Values estimated by a neural network

ML-r²SCAN+rVV10 run on Ge3Sb2Se9 (space group P63/m) finished: Debye temp. = 167 K
ML-r²SCAN run on In6Mg2N (space group Fm-3m) finished: Debye temp. = 150 K